Learned estimates of DFT results (not simulated directly).

At the ML-r²SCAN+U level, Ba4SrMn2O9 (space group P321) shows a hole effective mass of 10 m₀. At the ML-r²SCAN+rVV10 level, Rb3Y3HfS8 (space group R-3m, no. 166) shows a hole effective mass of 0.9 m₀. At the ML-r²SCAN+U level, RaAs2O6 (space group C2, no. 5) shows a hole effective mass of 4 m₀. At the ML-r2SCAN level, Sr3Te2O9 (space group P63/mmc) shows a hole effective mass of 2.2 m₀.